Estimated by a model fitted to DFT

beryllium sulfide (111)A/trigonal lanthanum oxide (0001) junction / ML-estimated r2SCAN+rVV10 / work of separation: 1.48 J/m²
LaPd₃(110)/tricalcium tungstate (101̄) junction / ML-estimated r2SCAN+rVV10 (remark: this method failed a lab check: work of separation) / work of separation: 1.93 J/m²
TmMg(100)/BaAg₅(112̄1) junction / ML-estimated r2SCAN+rVV10 / work of separation: 2.18 J/m²
SmRh(100)/tetragonal hafnium oxide (001) junction / ML-estimated r2SCAN+rVV10 (remark: this method failed a lab check: work of separation) / work of separation: 2.35 J/m²
hafnium ditelluride (0001)/diiridium phosphide (110) junction / ML-estimated r2SCAN+rVV10 / work of separation: 0.91 J/m²
ruthenium diphosphide (001)/bismuth telluride (0001) junction / ML-estimated r2SCAN+rVV10 / work of separation: 0.92 J/m²
NbRh₃(110)/Nb₅Se₄(110) junction / ML-estimated r2SCAN+rVV10 / work of separation: 2.51 J/m²
V₃B₂(100)/monoclinic molybdenum dioxide (100) junction / ML-estimated r2SCAN+rVV10 / work of separation: 2.65 J/m²